Surrogate-model predictions

Q: What does ML-estimated HSE06 give for one Re atom in place of a host Cd atom and the Ga_Cd substitutional defect on neighbouring sites in zinc-blende CdTe?
A: The binding energy for Ga_Cd(+1) + Re_Cd(0) → Ga_Cd–Re_Cd(+1) is 0.06 eV.

Q: What does ML-predicted HSE06 give for substitutional As on the O site directly beside Zr at a site normally held by Si in alpha-quartz SiO2?
A: The binding energy (positive if they attract) (As_O(0) + Zr_Si(0) → As_O–Zr_Si(0)) is 0.44 eV.

Task: estimate the estimated HSE06 result for the nearest-neighbour configuration of Ga at a site normally held by O and interstitial C in β-Ga2O3.
Answer: E_B (neutral) 1.79 eV

Q: What does surrogate HSE06 give for B on Zr's site next to Ga on Hf's site in Hf0.5Zr0.5O2 in hafnia's polar orthorhombic form, with Hf and Zr in alternate (001) planes?
A: The Fermi-level-dependent binding energy at mid-gap is 0.29 eV.

Q: What does ML-predicted HSE06 give for a Hf_Al substitution next to Sc substituting for Al in theta-Al2O3 in C2/m (remark: shallow levels aren't counted)?
A: The thermodynamic +1/0 level above the valence band is 5.39 eV.

Task: estimate the estimated HSE06 result for nitrogen substituting for oxygen paired with a Be_i interstitial in α-SnO.
Answer: binding energy (positive if they attract) (Fermi level at the conduction band's bottom) 0.97 eV

Task: estimate the ML-predicted HSE06 result for Fe occupying one Si site paired with Mn occupying one Si site at nearest-neighbour distance in SiGe, ordered as zinc blende (the real alloy is random) (remark: shallow levels aren't counted).
Answer: thermodynamic +1/0 level above the valence band 0.09 eV

Q: What does ML-estimated HSE06 give for the V_N defect adjacent to a single Ga atom replacing N in wurtzite AlN?
A: The association energy for Ga_N(+3) + v_N(+1) → Ga_N–v_N(+4) is -0.36 eV.

Task: estimate the surrogate r2SCAN result for Ga_Pt with a neighbouring V_Pt in Pt in Fm-3m (fcc).
Answer: migration enthalpy 1.25 eV

Task: estimate the ML-estimated HSE06 result for a complex of titanium on the indium site and a C_i interstitial in zinc-blende InP (remark: shallow levels aren't counted).
Answer: +2/+1 thermodynamic level (from VBM) 0.15 eV

Task: estimate the estimated HSE06 result for a nearest-neighbor pair of a N_i interstitial and F in place of one N atom in wurtzite GaN in P63mc.
Answer: binding energy with pair and constituents neutral 2.71 eV

Task: estimate the estimated HSE06 result for vacancy-mediated S_O (V_O partner) carrying total charge +2 in rutile GeO2.
Answer: migration barrier 2.53 eV

Q: What does estimated HSE06 give for the In_Zr-Mo_Zr complex in monoclinic ZrO2 in P21/c?
A: The binding energy (Fermi level at the host's own trapped hole's level) is -0.03 eV.

Q: What does ML-estimated HSE06 give for the Zn_Ga-Ga_i pair in zinc-blende GaAs?
A: The binding energy (positive if they attract) (Fermi level at mid-gap) is 0.93 eV.

Task: estimate the ML-HSE06 result for a defect pair of vanadium on a lattice site and a carbon self-interstitial in C in Fd3̄m, cubic (remark: shallow levels aren't counted).
Answer: double acceptor level (2−/−) above Ev 4.99 eV

Task: estimate the ML-HSE06 result for one B atom in place of a host Si atom and substitutional S on the C site side by side in 3C-SiC.
Answer: binding energy (positive if they attract) (between neutral defects) 3.93 eV

Task: estimate the ML-HSE06 result for Mg on the Cu sublattice and one Mn atom in an interstitial position side by side in cuprite Cu2O.
Answer: binding energy (Fermi level at the conduction band's bottom) 0.76 eV

Q: What does surrogate HSE06 give for the +1 state of Pt(i) in Si2N2O in Cmc21 (orthorhombic)?
A: The long-range migration barrier is 0.63 eV.

Task: estimate the ML-estimated HSE06 result for Nb on the Hf sublattice and interstitial Ni on neighbouring sites in monoclinic HfO2 in P21/c (remark: shallow levels aren't counted).
Answer: 0/-1 ionization level above the VBM 4.45 eV

Task: estimate the ML-r2SCAN result for the +6 state of interstitial W atoms in garnet Y3Al5O12.
Answer: energy barrier for diffusion (excluding formation) 1.96 eV

Task: estimate the ML-estimated HSE06 result for Re substituting for Si directly beside the Re-on-Si substitution in β-Si3N4.
Answer: pair binding energy at total charge +2 -0.22 eV

Q: What does ML-HSE06 give for O occupying one As site in the first coordination shell of a single As vacancy in zinc-blende AlAs?
A: The neutral-state association energy is 1.35 eV.

Q: What does estimated HSE06 give for Si on O's site next to Sr on Y's site in bixbyite Y2O3?
A: The binding energy (positive if they attract) (Si_O(-1) + Sr_Y(-1) → Si_O–Sr_Y(-2)) is -0.11 eV.

Task: estimate the estimated HSE06 result for As on O's site next to Sn on In's site in bixbyite In2O3.
Answer: binding energy (positive if they attract) (As_O(+1) + Sn_In(+1) → As_O–Sn_In(+2)) -0.15 eV

Task: estimate the estimated HSE06 result for the S_O-Si_Ga pair in InGaZnO4 in P2/m (an ordered alloy).
Answer: binding energy (positive if they attract) (Fermi level at mid-gap) -0.19 eV

Task: estimate the ML-predicted HSE06 result for the C_La-N_O pair in hexagonal La2O3.
Answer: binding energy (positive if they attract) (between neutral defects) 3.61 eV

Task: estimate the estimated HSE06 result for the In_Mg-N_O pair in rock-salt MgO (remark: shallow levels aren't counted).
Answer: transition level above valence band (+1/0) 1.6 eV

Task: estimate the ML-estimated r2SCAN result for Nb_Zn bound to a nearest-neighbour Zn vacancy, q = +1 in ZnO in P63mc (wurtzite).
Answer: migration barrier 1.78 eV

Task: estimate the ML-HSE06 result for Mn at an interstitial site next to the S_Sb substitutional defect in zinc-blende GaSb (remark: shallow levels aren't counted).
Answer: location of ε(+1/0) above the valence band edge 0.53 eV

Task: estimate the ML-predicted HSE06 result for substitutional Ga on the B sublattice beside a B atom occupying a N site in bulk hexagonal BN (remark: shallow levels aren't counted).
Answer: -1/-2 thermodynamic level below the CBM 1.06 eV

Task: estimate the ML-HSE06 result for migration of interstitial gold in YOF in R-3m (rhombohedral, charge +3).
Answer: migration barrier 2.12 eV

Q: What does estimated r2SCAN give for interstitial Cr diffusion in SnO2 in P42/mnm (rutile, charge +4)?
A: The activation energy for migration is 1.14 eV.